Surrogate-model predictions

ML-estimated DFT-HSE06 run on InGaZnO4 (P2/m), Ag on Zn's site next to F on O's site, an ordered alloy finished: complex binding energy (isolated defects minus complex) for (Ag_Zn-F_O) (q = 0) formed from Ag_Zn (q = -1) + F_O (q = +1) = 0.69 eV